Estimates from a network trained on simulations for possibly hypothetical materials (not simulated directly)

[ML-r2SCAN meta-GGA] TiNb4Sn [Cmmm]: longitudinal sound velocity = 5.40 km/s
[ML-r2SCAN meta-GGA] SrGa2La2O7 [Cmcm], (110)-oriented surface: offset of occupied surface levels above the VB edge = 0.191 eV
[ML-r2SCAN meta-GGA] CoSnSi2 [P21/m]: lowest principal unscreened plasma frequency = 2.96 eV
[ML-r2SCANh] Sc18Mo2TeO36 [P-3]: predicted electronic band gap E_g with SOC included = 3.65 eV
[ML-r2SCAN+U] K2VF5 [C2/c]: magnetic moment per atom = 0.001 μ_B/atom
[ML-r2SCAN and HSE06] Y3ScO7 [Cmcm]: sum of IR intensities = 9194 km/mol
[ML-r2SCAN meta-GGA] CdSc3S4 [Pmmm]: solar absorptance α_s (opaque) = 47.3 %
[ML-r2SCAN meta-GGA] Sr2ZnSi3 [Fmmm]: absorption cross section per particle volume (C_abs/V) for a small sphere immersed in water, 400 to 700 nm = 10.9 μm²/μm³